Machine-learning estimates, not calculations

Calculations on CrB-type tantalum monoboride (010)/orthorhombic SrSn(010) with surrogate r2SCAN+rVV10 yield a separation work of 1.76 J/m².
With surrogate r2SCAN+rVV10, we obtain for tetragonal VNi3(001)/tetragonal Mo3B2(100) a separation work of 5.47 J/m².
Calculations on ruthenium aluminide (110) on an yttrium orthoaluminate (001) (orthorhombic perovskite type) substrate with surrogate r2SCAN+rVV10 (remark: this method failed a lab check: a work of adhesion's change between two substrates) yield an ideal work of separation (W_sep) of 1.74 J/m².
With surrogate r2SCAN+rVV10, we obtain for R-3m LiCoO2(10-14) on P4/nmm ThOS(001) a separation work of 0.59 J/m².
With surrogate r2SCAN+rVV10, we obtain for face-centered cubic rhodium(100)/hexagonal PtSb(10-10) a separation work of 2.98 J/m².
Calculations on anti-K2NiF4-type Ca4Bi2O(001)/trigonal tin diselenide (0001) with surrogate r2SCAN+rVV10 yield a separation work of 0.78 J/m².
Calculations on β-Ta2N(0001)/hexagonal tungsten disulfide (0001) with surrogate r2SCAN+rVV10 (remark: this method failed a lab check: work of separation) yield a separation work of 2.21 J/m².
Calculations on P63/mmc Ti(10-11) on Pm-3m KMgH3(110) with surrogate r2SCAN+rVV10 (remark: this method failed a lab check: work of separation) yield a separation work of 1.84 J/m².
Calculations on K(110) on SnO2(101) (rutile structure) with surrogate r2SCAN+rVV10 (remark: this method failed a lab check: a work of adhesion's change between two substrates) yield an ideal work of separation (W_sep) of 1.76 J/m².
Calculations on tetragonal Nb5Te4(110)/bcc chromium(110) with surrogate r2SCAN+rVV10 yield a separation work of 1.92 J/m².
Calculations on palladium(111) on a zirconium nitride (001) (rock salt type) substrate with surrogate r2SCAN+rVV10 (remark: this method has passed no lab check, and failed one on pairs that react) yield an ideal work of separation (W_sep) of 3.63 J/m².
Calculations on orthorhombic perovskite NdRhO3(100)/cubic zinc sulfide (100) with surrogate r2SCAN+rVV10 yield a separation work of 1.62 J/m².
With surrogate r2SCAN+rVV10, we obtain for R-3c NdAlO3(11-20) on Pnma CaTiO3(001) a separation work of 2.75 J/m².
Calculations on I4/mmm HfH2(101) on Fm-3m KCl(100) with surrogate r2SCAN+rVV10 (remark: this method failed a lab check: work of separation) yield a separation work of 0.26 J/m².
Calculations on P4/mmm CoPt(101) on P6/mmm NbAu2(10-10) with surrogate r2SCAN+rVV10 yield a separation work of 4.99 J/m².
Calculations on cubic scandium trialuminide (110)/tetragonal yttrium disilicide (001) with surrogate r2SCAN+rVV10 yield a separation work of 2.49 J/m².
With surrogate r2SCAN+rVV10, we obtain for R-3m NaInSe2(10-14) on P-421m BaTe3(001) a separation work of 0.27 J/m².
Calculations on cubic V3Sb(100)/orthorhombic lanthanum indate (100) with surrogate r2SCAN+rVV10 (remark: this method failed a lab check: work of separation) yield a separation work of 2.38 J/m².
Calculations on trigonal titanium diselenide (0001)/orthorhombic vanadium monoboride (001) with surrogate r2SCAN+rVV10 yield a separation work of 1.42 J/m².
With surrogate r2SCAN+rVV10, we obtain for tetragonal ditungsten boride (211)/face-centered cubic lead(111) a separation work of 2.42 J/m².
Calculations on body-centered cubic radium(110)/orthorhombic molybdenum diphosphide (010) with surrogate r2SCAN+rVV10 yield a separation work of 1.83 J/m².
With surrogate r2SCAN+rVV10, we obtain for Fm-3m Al(100) on Fm-3m Pd(111) a separation work of 4.75 J/m².
With surrogate r2SCAN+rVV10, we obtain for pyrite-type platinum diarsenide (100)/orthorhombic LaAsTe(101) a separation work of 0.85 J/m².
With surrogate r2SCAN+rVV10, we obtain for bixbyite dysprosium oxide (110)/rhombohedral lanthanum aluminate (10-14) a separation work of 2.18 J/m².